## In$_{3}$Ga$_{3}$BiSbTe$_{8}$ in Pmma
ML-r²SCAN+D3 results
estimated E$_{gap}$: 0.00 eV

## F-43m TmNiSb(100) on P4/nmm PrOBr(001)
ML-r²SCAN+rVV10 with HSE06 band edges results
remark: 4f levels left out
valence band offset (TmNiSb relative to PrOBr): 4.27 eV